Machine-learning estimates, not calculations

At the estimated r2SCAN+rVV10 level, hexagonal HfB2(0001) deposited on CsCl-type ThTe(111) shows a work of separation of 3.9 J/m².
According to estimated r2SCAN+rVV10, P63/mmc Ta2GaC(0001) on P63mc CdS(0001)B (remark: this method failed a lab check: work of separation) has a work of separation of 3.2 J/m².
At the estimated r2SCAN+rVV10 level, cubic ScPt(110) deposited on cubic LaH2(110) shows a work of separation of 1.4 J/m².
According to estimated r2SCAN+rVV10, hexagonal InN(11-20) deposited on tetragonal BaZrN2(001) has a work of separation of 1.9 J/m².
According to estimated r2SCAN+rVV10, hexagonal LaZn5(10-10) deposited on trigonal Sc2C(01-11) has a work of separation of 2.5 J/m².
At the estimated r2SCAN+rVV10 level, the interface between Pt(001) and Co2Si-type Ni2Si(100) (remark: this method has passed no lab check, and failed one on pairs that react) shows a work of separation of 4.1 J/m².
According to estimated r2SCAN+rVV10, fcc Cu(100) deposited on cubic MgSe(100) (remark: this method failed a lab check: work of separation) has a work of separation of 1.1 J/m².
At the estimated r2SCAN+rVV10 level, trigonal CaI2(0001) deposited on orthorhombic Ag3AsS4(010) shows a work of separation of 0.2 J/m².
At the estimated r2SCAN+rVV10 level, P-3m1 CaI2(0001) on Fm-3m ThO2(111) shows a work of separation of 0.3 J/m².
At the estimated r2SCAN+rVV10 level, R-3m Bi3Se4(0001) on Pm-3m HoHg(111) shows a work of separation of 2.7 J/m².
According to estimated r2SCAN+rVV10, Pm-3m MgPd(110) on Pnma CsPbBr3(010) (remark: this method failed a lab check: work of separation) has a work of separation of 0.8 J/m².
According to estimated r2SCAN+rVV10, Pbcn FeAl3Si2(001) on Fm-3m Xe(100) (remark: this method failed a lab check: work of separation) has a work of separation of 0.2 J/m².
According to estimated r2SCAN+rVV10, half-Heusler YNiSb(110) deposited on tetragonal CuAlS2(110) has a work of separation of 1.2 J/m².
At the estimated r2SCAN+rVV10 level, bcc Cr(111) deposited on hexagonal Be(0001) shows a work of separation of 3.4 J/m².
According to estimated r2SCAN+rVV10, P42/mnm IrO2(110) on Fm-3m LiF(100) (remark: this method failed a lab check: work of separation) has a work of separation of 1 J/m².
At the estimated r2SCAN+rVV10 level, the interface between Sb(0001) and anti-rutile-type Ti2N(101) (remark: this method has passed no lab check, and failed one on pairs that react) shows a work of separation of 2 J/m².